Estimated by a model fitted to DFT

estimated r2SCAN+rVV10 predicts that Pnma BeAl2O4(100) on Pbca ZnAs(001) has a separation work of 1.29 J/m².
estimated r2SCAN+rVV10 gives the Sn-terminated Zr₂SnC(0001) (211 MAX type)–Mg(0001) interface (remark: this method has passed no lab check, and failed one on pairs that react) an ideal work of separation (W_sep) of 1.77 J/m².
estimated r2SCAN+rVV10 gives the NbC(110) (rock salt type)–Ir(111) interface (remark: this method has passed no lab check, and failed one on pairs that react) an ideal work of separation (W_sep) of 4.89 J/m².
estimated r2SCAN+rVV10 predicts that cubic MgAu(111) on tetragonal TiAl₃(001) has a separation work of 2.68 J/m².
estimated r2SCAN+rVV10 gives the ZrO₂(210) (polar orthorhombic hafnia structure)–Fe(110) interface (remark: this method failed a lab check: a work of adhesion's change between two substrates) an ideal work of separation (W_sep) of 1.41 J/m².
estimated r2SCAN+rVV10 gives hexagonal Ti(101̄0) on hexagonal Pd₂Si(0001) a separation work of 4.14 J/m².
estimated r2SCAN+rVV10 predicts that cubic Mo₃Ge(100) on monoclinic ZrS₃(001) (remark: this method failed a lab check: work of separation) has a separation work of 2.07 J/m².
estimated r2SCAN+rVV10 gives orthorhombic TaB(111) on cubic SrPd₂(100) a separation work of 2.96 J/m².
estimated r2SCAN+rVV10 predicts that tetragonal CuInTe₂(110) on rhombohedral KHoS₂(101̄4) has a separation work of 0.46 J/m².
estimated r2SCAN+rVV10 gives cubic ZrRu(110) on cubic PbF₂(110) (remark: this method failed a lab check: work of separation) a separation work of 2.04 J/m².
estimated r2SCAN+rVV10 gives Pm-3m HfIr3(100) on R-3 CaSnO3(10-14) (remark: this method failed a lab check: work of separation) a separation work of 2.44 J/m².
estimated r2SCAN+rVV10 predicts that Cmcm YBO3(100) on F-43m ErNiSb(110) has a separation work of 1.74 J/m².
estimated r2SCAN+rVV10 predicts that monoclinic As₂Se₃(010) on tetragonal InGaAs₂(100) [zincblende (110)] has a separation work of 0.4 J/m².
estimated r2SCAN+rVV10 predicts that monoclinic Y₂Si₂O₇(110) on tetragonal CuBS₂(101) has a separation work of 1.02 J/m².
estimated r2SCAN+rVV10 predicts that cubic ZrRu(111) on trigonal Ta₂N(0001) has a separation work of 5 J/m².
estimated r2SCAN+rVV10 gives W(111) [Im3̄m] on orthorhombic TiB(101) a separation work of 4.91 J/m².